# Neural-network predictions for materials that may not exist (not first-principles results)

ML-GGA-PBEsol predicts that rhombohedral Pd₄Ag₂Zn₃Sr₃ in R3m has a compression modulus of 67 GPa.

ML-r2SCAN+rVV10 gives triclinic CaAlH₂₂C₁₉ in P1̄ a compression modulus of 19.3 GPa.